Estimates for ideal, clean interfaces

We ran ML-predicted r²SCAN+rVV10 on ZnTe(100) (F-43m) grown on Sr2TiO4(001) (I4/mmm) and found that its interfacial work of separation is 0.68 J/m2. We ran ML-predicted r²SCAN+rVV10 on the interface between Ag(001) and MoSi-terminated Mo3Si(001) (remark: this method has passed no lab check, and failed one on pairs that react) and found that its interfacial work of separation is 2.31 J/m2. We ran ML-predicted r²SCAN+rVV10 on LuPd(110) (Pm-3m) grown on PtS(101) (P42/mmc) (remark: this method failed a lab check: work of separation) and found that its interfacial work of separation is 2.98 J/m2. We ran ML-predicted r²SCAN+rVV10 on Mo3B2(201) (P4/mbm) grown on NiB(010) (Cmcm) and found that its interfacial work of separation is 3.68 J/m2.